Machine-learning estimates, not calculations

When PtSn(10-10) (P63/mmc) grown on SrZnF4(101) (I41/a) is calculated with ML-r²SCAN+rVV10 (remark: this method failed a lab check: work of separation), the work of separation is 0.77 J/m².
When TmAu(110) (Pm-3m) grown on GeO2(110) (P42/mnm) is calculated with ML-r²SCAN+rVV10 (remark: this method failed a lab check: work of separation), the work of separation is 2.41 J/m².
When La(001) on a corundum-type Al2O3(0001) substrate is calculated with ML-r²SCAN+rVV10 (remark: this method failed a lab check: a work of adhesion's change between two substrates), the work of separation is 1.79 J/m².
When P6/mmm ScB2(10-11) on P6/mmm MgB2(10-11) is calculated with ML-r²SCAN+rVV10, the work of separation is 4.7 J/m².
When LaCu2(0001) (P6/mmm) grown on Na2O(111) (Fm-3m) is calculated with ML-r²SCAN+rVV10 (remark: this method failed a lab check: work of separation), the work of separation is 0.77 J/m².
When Lu2Si2O7(010) (C2/m) grown on MgBr2(0001) (P-3m1) is calculated with ML-r²SCAN+rVV10, the work of separation is 0.35 J/m².
We ran ML-r²SCAN+rVV10 on RbAgO(101) (I4/mmm) grown on Ba3SiO5(110) (I4/mcm) and found that its work of separation is 1.27 J/m².
We ran ML-r²SCAN+rVV10 on Fm-3m PaAs(100) on Pa-3 PdAs2(110) and found that its work of separation is 1.79 J/m².
We ran ML-r²SCAN+rVV10 on TiSi2(010) (Cmcm) grown on V3Sn(100) (Pm-3n) and found that its work of separation is 4.24 J/m².
When I4/mmm Ca4As2O(101) on P42/mnm TiO2(101) is calculated with ML-r²SCAN+rVV10, the work of separation is 1.54 J/m².
When Ta2AlC(0001) (P63/mmc) grown on NbRu(110) (P4/mmm) is calculated with ML-r²SCAN+rVV10, the work of separation is 5.7 J/m².
When YPt3(110) (Pm-3m) grown on Ba3P4(010) (Fdd2) is calculated with ML-r²SCAN+rVV10 (remark: this method failed a lab check: work of separation), the work of separation is 2.78 J/m².
We ran ML-r²SCAN+rVV10 on P63/mmc WB2(0001) on Pm-3m RuAl(110) and found that its work of separation is 5.49 J/m².
We ran ML-r²SCAN+rVV10 on BaZrN2(001) (P4/nmm) grown on Ag2SiS3(001) (P21/c) and found that its work of separation is 0.75 J/m².
When Fm-3m Cu(111) on F-43m YNiSb(110) is calculated with ML-r²SCAN+rVV10 (remark: this method failed a lab check: work of separation), the work of separation is 2.34 J/m².
When Rh(100) (Fm-3m) grown on HfTe5(021) (Cmcm) is calculated with ML-r²SCAN+rVV10, the work of separation is 2.3 J/m².
When Pmmn TaNi3(010) on P21/c MoO2(10-1) is calculated with ML-r²SCAN+rVV10, the work of separation is 2.77 J/m².
We ran ML-r²SCAN+rVV10 on PrPt2(111) (Fd-3m) grown on CuAu(101) (P4/mmm) and found that its work of separation is 2.77 J/m².
We ran ML-r²SCAN+rVV10 on Ta2Si(211) (I4/mcm) grown on Nb(110) (Im-3m) and found that its work of separation is 4.43 J/m².
When Li(110) on an anatase-type TiO2(001) substrate is calculated with ML-r²SCAN+rVV10 (remark: this method failed a lab check: a work of adhesion's change between two substrates), the work of separation is 2.16 J/m².
When Cs(100) (Im-3m) grown on CuGaO2(01-12) (R-3m) is calculated with ML-r²SCAN+rVV10 (remark: this method failed a lab check: work of separation), the work of separation is 0.68 J/m².
We ran ML-r²SCAN+rVV10 on AuZn(110) (Pm-3m) grown on LaAlO3(110) (Pm-3m) (remark: this method failed a lab check: work of separation) and found that its work of separation is 1.19 J/m².
We ran ML-r²SCAN+rVV10 on Ni3S2(21-31) (R32) grown on NbPd3(112) (I4/mmm) and found that its work of separation is 2.08 J/m².
When Ga2O3(10-11) (R-3c) grown on TlI(010) (Cmcm) is calculated with ML-r²SCAN+rVV10, the work of separation is 0.5 J/m².
When Hf(0001) on a B-ended ScB2(0001) substrate is calculated with ML-r²SCAN+rVV10 (remark: this method has passed no lab check, and failed one on pairs that react), the work of separation is 7.79 J/m².
We ran ML-r²SCAN+rVV10 on Pb(001) on an InTaO4(010) substrate (remark: this method failed a lab check: a work of adhesion's change between two substrates) and found that its work of separation is 0.63 J/m².
When Pmmn Cu3Sn(001) on I-42d CdGeAs2(110) is calculated with ML-r²SCAN+rVV10 (remark: this method failed a lab check: work of separation), the work of separation is 1.26 J/m².
We ran ML-r²SCAN+rVV10 on CoB(110) (Pnma) grown on Ru(0001) (P63/mmc) and found that its work of separation is 4.7 J/m².
We ran ML-r²SCAN+rVV10 on PdCoO2(01-12) (R-3m) grown on Hf2Ge(211) (I4/mcm) and found that its work of separation is 3.37 J/m².
We ran ML-r²SCAN+rVV10 on Al(100) (Fm-3m) grown on AlTi4N3(0001) (P63/mmc) and found that its work of separation is 4.26 J/m².
When HfSi(001) (Pnma) grown on CoSn2(101) (I4/mcm) is calculated with ML-r²SCAN+rVV10, the work of separation is 1.96 J/m².
When P6/mmm LaCu2(10-11) on R3m BaTiO3(11-20) is calculated with ML-r²SCAN+rVV10 (remark: this method failed a lab check: work of separation), the work of separation is 1.52 J/m².